Machine-learning estimates, not calculations

estimated r²SCAN+rVV10 predicts that a film of SiC (110) (F-43m) on ZnSiO3 (110) (C2/c) has a work of separation of 2.3 J/m².